Estimated by a model fitted to DFT

## wurtzite AlN in P63mc, complex of arsenic in place of one nitrogen atom and substitutional tin on the aluminum sublattice
estimated HSE06 results
remark: shallow levels aren't counted
ε(+1/-1) − E_V: 4.29 eV